Predictions of a model fitted to DFT for known or invented materials (not simulated directly).

When cubic Cr1 H6 Sc1 (space group Fm-3m, cubic) is calculated with ML-r2SCAN+U, the formation energy from the elements is -0.3 eV per atom.
When the (201) surface of MgAl2S4 (space group P-42m) is calculated with ML-r2SCAN+rVV10, the E_surf is 0.8 J m⁻².
When the (0001) surface of Sc2TaB6 (space group P6/mmm) is calculated with an ML model of the study of adsorption in HSE06+D4 (starting from r2SCAN's structures), the CO adsorption energy (HSE06+D4) is -3.1 eV.
We ran ML-DFT (r2SCAN) on Ba in Rh at 900 K and found that its grain boundary segregation free energy is -2.1 eV.